- amorphous Si76B15Y9 oxynitride with 32% N: ML-r²SCAN+rVV10 (remark: a learned potential made the glass) average cation coordination 4.0
- amorphous 58.1Sc$_{2}$O$_{3}$–29.1TeO$_{2}$–12.8Bi$_{2}$O$_{3}$ (mol%): ML-r²SCAN+rVV10 (remark: a learned potential made the glass) average cation coordination 5.5
- amorphous Hf66Si20Al14 oxide: ML-r²SCAN+rVV10 (remark: a learned potential made the glass) average cation coordination 5.6
- amorphous Al91La9 oxynitride with 47% N: ML-r²SCAN+rVV10 (remark: a learned potential made the glass) average cation coordination 4.4
- amorphous N67Zn33 oxynitride with 50% N: ML-r²SCAN+rVV10 (remark: a learned potential made the glass) average cation coordination 4.2
- amorphous Al82Lu18 oxynitride with 79% N: ML-r²SCAN+rVV10 (remark: a learned potential made the glass) average cation coordination 4.3
- amorphous Si$_{0.87}$Al$_{0.13}$O$_{1.407}$N$_{0.352}$: ML-r²SCAN+rVV10 (remark: a learned potential made the glass) average cation coordination 4.0
- amorphous Bi34Te27Hf20Al19 oxide: ML-r²SCAN+rVV10 (remark: a learned potential made the glass) average cation coordination 5.0
- amorphous 88In$_{2}$O$_{3}$–12Bi$_{2}$O$_{3}$ (mol%): ML-r²SCAN+rVV10 (remark: a learned potential made the glass) average cation coordination 5.5
- amorphous Si64Ta24Ni12 oxide: ML-r²SCAN+rVV10 (remark: a learned potential made the glass) average cation coordination 4.3
- amorphous 38SiO$_{2}$–36ZrO$_{2}$–26TiO$_{2}$ (mol%): ML-r²SCAN+rVV10 (remark: a learned potential made the glass) average cation coordination 5.1
- amorphous Al$_{0.75}$Hf$_{0.13}$Zr$_{0.12}$O$_{0.65}$N$_{0.65}$: ML-r²SCAN+rVV10 (remark: a learned potential made the glass) average cation coordination 4.6
- amorphous 65WO$_{3}$–22SiO$_{2}$–13HfO$_{2}$ (mol%): ML-r²SCAN+rVV10 (remark: a learned potential made the glass) average cation coordination 4.9
- amorphous 33.3In$_{2}$O$_{3}$–40HfO$_{2}$–18.7SnO$_{2}$–8ZnO (mol%): ML-r²SCAN+rVV10 (remark: a learned potential made the glass) average cation coordination 5.8
- amorphous In64Si24Sn12 oxide: ML-r²SCAN+rVV10 (remark: a learned potential made the glass) average cation coordination 5.3
- amorphous Ga$_{0.61}$Si$_{0.39}$O$_{1.318}$N$_{0.251}$: ML-r²SCAN+rVV10 (remark: a learned potential made the glass) average cation coordination 4.3
- amorphous 56.8WO$_{3}$–33.9HfO$_{2}$–9.3Sc$_{2}$O$_{3}$ (mol%): ML-r²SCAN+rVV10 (remark: a learned potential made the glass) average cation coordination 5.6
- amorphous W64Co36 oxynitride with 30% N: ML-r²SCAN+rVV10 (remark: a learned potential made the glass) average cation coordination 5.0
- amorphous Cu77Hf23 oxide: ML-r²SCAN+rVV10 (remark: a learned potential made the glass) average cation coordination 5.0
- amorphous La52B30Zr9Hf9 oxide: ML-r²SCAN+rVV10 (remark: a learned potential made the glass) average cation coordination 6.0
- amorphous 71HfO$_{2}$–29GeO$_{2}$ (mol%): ML-r²SCAN+rVV10 (remark: a learned potential made the glass) average cation coordination 5.8
- amorphous 48.5ZrO$_{2}$–21.2Al$_{2}$O$_{3}$–30.3SiO$_{2}$ (mol%): ML-r²SCAN+rVV10 (remark: a learned potential made the glass) average cation coordination 5.1
- amorphous Sb43K26N23Na8 oxide: ML-r²SCAN+rVV10 (remark: a learned potential made the glass) average cation coordination 5.3
- amorphous 60ZrO$_{2}$–40CaO (mol%): ML-r²SCAN+rVV10 (remark: a learned potential made the glass) average cation coordination 6.2
- amorphous Zn69B16Zr15 oxide: ML-r²SCAN+rVV10 (remark: a learned potential made the glass) average cation coordination 4.4
- amorphous 74.2SnO$_{2}$–19.5In$_{2}$O$_{3}$–6.3B$_{2}$O$_{3}$ (mol%): ML-r²SCAN+rVV10 (remark: a learned potential made the glass) average cation coordination 5.6
- amorphous Fe47Ca38Ti15 oxide: ML-r²SCAN+rVV10 (remark: a learned potential made the glass) average cation coordination 5.4
- amorphous Mo54Si29Al17 oxide: ML-r²SCAN+rVV10 (remark: a learned potential made the glass) average cation coordination 4.6
- amorphous Si73Co16Mg11 oxide: ML-r²SCAN+rVV10 (remark: a learned potential made the glass) average cation coordination 4.1
- amorphous 51.1ZrO$_{2}$–29.5SiO$_{2}$–13.6K$_{2}$O–5.7SrO (mol%): ML-r²SCAN+rVV10 (remark: a learned potential made the glass) average cation coordination 5.8
- amorphous Cr69Ga31 oxide: ML-r²SCAN+rVV10 (remark: a learned potential made the glass) average cation coordination 4.7
- amorphous Si42Y34Mg24 oxide: ML-r²SCAN+rVV10 (remark: a learned potential made the glass) average cation coordination 5.1